Estimated by a model fitted to DFT

At the ML-predicted r2SCAN level, vacancy-mediated beryllium diffusion in TiSi2 (Fddd) (C54, on Si's site, paired with a vacancy of Si) shows a long-range migration barrier of 1.01 eV. According to surrogate r2SCAN, Pt in interstitial configuration in charge state 0 in In0.5Ga0.5As, with In and Ga in alternate (001) planes (the real alloy is mostly random) has a hopping barrier for long-range diffusion of 0.52 eV. According to ML-r2SCAN, the +1 state of interstitially diffusing K in zinc-blende InP has a migration barrier of 1.21 eV. According to ML-predicted HSE06, the -1 state of Br on interstitial sites in GaP (zinc-blende) has a hopping barrier for long-range diffusion of 0.95 eV. At the surrogate r2SCAN level, diffusing Ru interstitials with charge 0 in HfSiO4 (I41/amd) (zircon-type) shows a diffusion barrier of 0.97 eV. According to ML-r2SCAN, Mn in interstitial configuration in charge state +3 in ZnO (wurtzite) has a migration barrier of 0.82 eV. At the estimated r2SCAN level, vacancy-mediated Cl_C (V_C partner) in charge state -1 in 4H-SiC shows a migration barrier of 3.74 eV. According to ML-predicted HSE06, the interstitial Ru atom in charge state 0 in ZnSe (zinc-blende) has an activation energy for migration of 0.92 eV. At the ML-HSE06 level, N in interstitial configuration with charge +3 in bixbyite Y2O3 shows a migration barrier of 1.09 eV. According to ML-predicted DFT (r2SCAN), interstitial vanadium diffusion in ordered zinc blende SiGe (F-43m) (net charge 0) has a migration barrier of 1.32 eV. At the ML-r2SCAN level, the +1 state of the interstitial P atom in zinc-blende CdTe shows a migration energy of 0.62 eV. According to ML-predicted HSE06, interstitially diffusing Hf in the +2 charge state in zircon, ZrSiO4 has an energy barrier for diffusion (excluding formation) of 0.56 eV. According to ML-HSE06, Bi atom at an interstitial site carrying total charge +3 in TiO2 (anatase) has an activation energy for migration of 1.49 eV. According to estimated HSE06, the +2 state of Ti on interstitial sites in ZrO2 (P42/nmc) (tetragonal) has a long-range migration barrier of 2.08 eV. At the ML-HSE06 level, the Re_Zn–V_Zn complex, q = -1 in zinc-blende ZnTe shows a migration barrier of 1.78 eV. At the ML-predicted r2SCAN level, Ta_int carrying total charge +1 in Ga2O3 (β-phase) shows a kinetic barrier to long-range diffusion of 1.1 eV.